# ML estimates (not first-principles results)

| Formula | Symmetry | Theory | Electron-phonon resistivity at 300 K [μΩ cm] |
|---|---|---|---|
| SnNiLa | Pnma, No. 62 | ML-r²SCAN | 112 |